Surrogate-model predictions for possibly hypothetical materials

In4GaAs5 [Imm2] by ML-r2SCAN+rVV10 => predicted energy band gap 0.2 eV
K₂CdCr₈O₂₆(001) [P1̄, no. 2], from the bulk band edges by ML-HSE06 => ionization potential 8.8 eV
Li₆Ta₃N₅(101̄3) [P6₃/mmc, no. 194] by ML-r²SCAN => work function φ 2.9 eV
ordered ZnSe₀.₈S₀.₂ [I4̄, no. 82] by ML-r²SCAN => high-frequency dielectric constant ε∞ (r2SCAN) 6.2